Machine-learning estimates, not calculations

When CaMnO$_3$(010) deposited on YTaO$_4$(001) is calculated with ML-predicted r2SCAN+rVV10, the work of separation is 2.15 J m⁻².